Surrogate-model predictions

## InGaZnO4 (P2/m), Ag-on-Ga substitution and Mg on the Ga sublattice on neighbouring sites, an ordered alloy
ML-HSE06 results
remark: shallow levels aren't counted
transition level above valence band (0/-1): 0.87 eV

## β-Si3N4, 1NN complex of the V_Si defect with the Lu-on-Si substitution
ML-predicted HSE06 results
remark: shallow levels aren't counted
transition level above valence band (-3/-4): 3.68 eV

## wurtzite GaN, P at a site normally held by Ga as a nearest neighbour of a single As atom replacing N
surrogate HSE06 results
remark: shallow levels aren't counted
(+2/0) level measured from the valence band maximum: 2.7 eV

## beta-Ga2O3 (C2/m), Ag_Ga-O_i complex
ML-HSE06 results
remark: shallow levels aren't counted
transition level above valence band (0/-1): 1.75 eV